{"compound": "Hf15WC16", "space_group": "Im-3m", "system": "(211) surface", "method": "ML-r²SCAN", "surface energy [J/m2]": 2.96}
{"compound": "NbBrCl3 (012) surface", "space_group": "C2/m, monoclinic", "method": "ML-r²SCAN", "surface energy [J/m2]": 0.07}
{"compound": "SrRh2SnP (103) surface", "space_group": "P4/nmm, tetragonal", "method": "ML-r²SCAN", "surface energy [J/m2]": 0.98}
{"compound": "Er3RuPt18Rh2", "space_group": "P21/m", "system": "(001) surface", "method": "ML-r²SCAN", "surface energy [J/m2]": 1.67}